Machine-learning estimates, not calculations

With estimated HSE06, we obtain for a Na interstitial beside S substituting for C in 4H-SiC (remark: shallow levels aren't counted) a transition level above valence band (+3/+2) of 1.91 eV.
Calculations on interstitial W with charge +6 in InP (zinc-blende) with estimated r2SCAN yield a rate-limiting migration barrier of 2.57 eV.
Calculations on Zn on the Ga sublattice as a nearest neighbour of a vacancy on the Zn sublattice in InGaZnO4 [P2/m] (an ordered alloy) with surrogate HSE06 yield a binding energy (positive if they attract) (Fermi level at the valence band's top) of 0.71 eV.
Calculations on a complex of magnesium substituting for aluminum and substitutional tin on the aluminum sublattice in α-Al2O3 [R-3c] with surrogate HSE06 (remark: shallow levels aren't counted) yield a 0/-2 charge-state transition energy above the VBM of 6.26 eV.